Students should remember that ThMgTi2 has an ML-estimated volume per atom V₀ of 22.7 Å³.
Students should remember that yttrium thorium oxide (Y2Th2O7) has an ML-estimated enthalpy of formation from the elements of -4.07 eV per atom.